Crystal & Functional & Remark & n-type Schottky barrier [eV] \\
\hline
P6/mmm YSi2(10-10) on I-42d AgGaS2(110), fit 3 & ML-r²SCAN+rVV10 with HSE06 band edges & this method failed a lab check & 0.82 \\
Pm-3m CoAl(110) on P21/c La2SiO5(010) & ML-r²SCAN+rVV10 with HSE06 band edges & this method failed a lab check & 2.59 \\
TaB$_2$(0001) on ZnSiN$_2$(100) & ML-r²SCAN+rVV10 with HSE06 band edges & this method failed a lab check & 1.93 \\
SrRuO$_3$(010) on SrO(100) & ML-r²SCAN+rVV10 with HSE06 band edges & this method failed a lab check & 2.22 \\
W$_2$B(001) on Ba$_2$ZnBi$_2$(010) & ML-r²SCAN+rVV10 with HSE06 band edges & this method failed a lab check & 0.00 \\
TiAl$_3$(101) on CsDyO$_2$(10$\bar{1}$4) [R$\bar{3}$m] & ML-r²SCAN+rVV10 with HSE06 band edges & this method failed a lab check; 4f levels left out & 0.54 \\
P63/mmc TiSe(10-10) on Pnma SrH2(100) & ML-r²SCAN+rVV10 with HSE06 band edges & this method failed a lab check & 1.39 \\
Hf(10$\bar{1}$0) on HfSe$_3$(001) & ML-r²SCAN+rVV10 with HSE06 band edges & this method failed a lab check & -0.13 \\
Yb(111) on MgAl$_2$O$_4$(100), coincidence cell 2 & ML-r²SCAN+rVV10 with HSE06 band edges & this method failed a lab check & 2.10 \\
Ni(110) on Nb$_2$O$_5$(100) & ML-r²SCAN+rVV10 with HSE06 band edges & this method failed a lab check & 0.43 \\
Ti$_5$Si$_4$(001) on cubic ZnS(100) & ML-r²SCAN+rVV10 with HSE06 band edges & this method failed a lab check & 1.58 \\
Zr$_5$Te$_4$(110) on BaO$_2$(001) & ML-r²SCAN+rVV10 with HSE06 band edges & this method failed a lab check & 1.97 \\
Im-3m Fe(100) on P21/c TaON(100) & ML-r²SCAN+rVV10 with HSE06 band edges & this method failed a lab check & 0.44 \\
Fe$_3$Al(110) on monoclinic HfO$_2$(10$\bar{1}$) & ML-r²SCAN+rVV10 with HSE06 band edges & this method failed a lab check & 1.91 \\
Fm-3m Al(100) on Fm-3m Li3Sb(111), fit 2 & ML-r²SCAN+rVV10 with HSE06 band edges & this method failed a lab check & 0.77 \\
Ni(111) on CuInS$_2$(101) & ML-r²SCAN+rVV10 with HSE06 band edges & this method failed a lab check & 0.28 \\